Properties predicted by machine learning for known or invented materials (not calculations).

tetragonal Ra3Y2O5Cl2 (I4/mmm) was studied in ML-DFT-r2SCAN, where its predicted band gap equals 4.27 eV.
monoclinic SrAg2Pd(0 0 1) (C2/m) was studied in ML-DFT-r2SCAN, where its electron work function equals 3.21 eV.